Estimates, from a fitted model

compound | ML-estimated enthalpy of formation from the elements [eV/atom]
KGd6Ti6Co5O29 = -3.0
NaPrCl4 = -2.5
Dy3ClO4 [#63] = -3.7
ZrB3 = -0.79
NaGdPt2F12 = -2.4
Na3Li6Gd3Ti2Cl26 = -2.1
OTl = -0.78
SbBrO [#129] = -1.1
Ce3Ga2Fe6 = -0.28
EuMg2Sb2Te8 = -0.65
MgZn4Cu3Si6O20 = -2.4
scandium triiodide (ScI3) = -1.4
Hf0.2Zr0.8N1.33 = -1.8
Ba3Ni2 = -0.05
Dy3Zn6As4P3 = -0.8
KO8 = -0.27